Estimates from a network trained on simulations (not simulated directly)

We ran ML-r2SCAN+rVV10 with HSE06 band edges on Se_As in orthorhombic Ba6Sr4Be5As10 in Cmc21 (remark: further charges may be stable) and found that its E(+/0) - E_VBM is 1.14 eV.
We ran ML-hybrid DFT (HSE06) on H_i in orthorhombic AgHg2BS4 in Pmn21 (remark: further charges may be stable) and found that its E(+/0) - E_VBM is 1.61 eV.